Output of a DFT surrogate:

1. interface of β-(AlₓGa₁₋ₓ)₂O₃ (x = 0.375) with β-(InₓGa₁₋ₓ)₂O₃ (x = 0.125) (substrate: β-Al₁.₂₅In₀.₅Ga₀.₂₅O₃(−201)): an ML model of a dielectric-dependent hybrid with spin–orbit coupling (remark: this method failed a lab check) hole barrier from the first layer into the second -0.20 eV
2. interface of InₓGa₁₋ₓAs (x = 0.25) with InₓGa₁₋ₓAs (x = 0.375) (substrate: In₀.₃₇₅Ga₀.₆₂₅As(001)): ML-HSE06 with spin–orbit coupling (remark: this method failed a lab check) electron barrier from the first layer into the second -0.06 eV
3. La3Ge4 [Cmcm]: ML-r2SCAN shear modulus 38.9 GPa
4. germanium(IV) oxide (GeO₂) [P6₁], (11-20)-oriented surface: ML-r2SCAN ionization energy 8.13 eV
5. Ni₂Pt₉Sb [P4/mmm]: ML-r2SCAN predicted band gap 0.00 eV
6. ordered Ti₀.₅Zr₀.₅O₃ [Pm], interstitial O (Oᵢ) diffusion, path: the easiest: ML-r²SCAN+rVV10 on a learned potential's paths migration barrier 1.07 eV
7. Ba4Mg(SiN2)4F2 [P21/c], F migration by the vacancy mechanism, charge: -1, path: the easiest: ML-HSE06 on a learned potential's paths migration barrier 1.67 eV
8. Fe₂O₈PaV [I-4m2]: ML-r2SCAN mean lattice thermal conductivity with one isotope of each element at 300 K by the Boltzmann equation in r2SCAN 3.12 W/(m K)
9. AsOYZn [R-3m], (0001)-oriented surface: ML-r2SCAN ionization energy 4.29 eV
10. B2 TiTc(110)/tetragonal BiOI(001), fit 2: ML-r²SCAN+rVV10 (remark: this method failed a lab check) work of separation 0.92 J/m²
11. cubic BaF₂(110)/orthorhombic Bi₂SiO₅(100) stack, fit 4: ML-r²SCAN+rVV10 with HSE06 band edges valence offset (film less substrate) -2.28 eV
12. C4H12Co2N2O8P2 [P-1]: ML-r²SCAN+U hole mass 20.9 m_e
13. AsPPd₃Sr [Cmcm]: ML-r2SCAN predicted band gap 0.00 eV
14. AuBr₇Te₂ [P-1]: ML-r²SCAN+rVV10 hole mass 2.39 m_e
15. Ge/Si0.5Ge0.5 on InP(001): ML-HSE06 with spin–orbit coupling (remark: this method failed a lab check) hole barrier from the first layer into the second 0.29 eV
16. Br₃NaNb [P2₁/m]: ML-r²SCAN+rVV10 electron effective mass 4.2 electron masses
17. PbFCl-type neodymium oxide chloride, H(O): ML-r²SCAN with HSE06 band edges (remark: further charges may be stable; 4f levels left out) transition level above valence band (+1/0) 5.05 eV
18. Os(10-10)/single-layer Bi₂Se₃ junction: ML-r²SCAN+rVV10 with HSE06 band edges (remark: this method failed a lab check) electron barrier -0.41 eV
19. Pr2In3NCl2F7 [P21/c], (001) surface: ML-r²SCAN+rVV10 (remark: 4f levels left out) ionization energy 5.92 eV
20. a-TiPbGeNbOx (Ti:Pb:Ge:Nb = 59:16:15:10): ML-r²SCAN+rVV10 (remark: a learned potential made the glass) density 4.92 g/cm³
21. film of IrMo on amorphous HfO₂: ML-r2SCAN (remark: a learned potential made the glass; this method failed a lab check) effective work function 4.20 eV
22. tetragonal MoSi₂(101)/rhombohedral CuAlO₂(01-12): ML-r²SCAN+rVV10 (remark: this method failed a lab check) work of separation 1.15 J/m²
23. IrPt₄ [I4/m]: ML-r2SCAN bulk modulus 289 GPa
24. ZnCoSi2O6 [C2/c]: ML-r²SCAN+U hole mass 15.8 m_e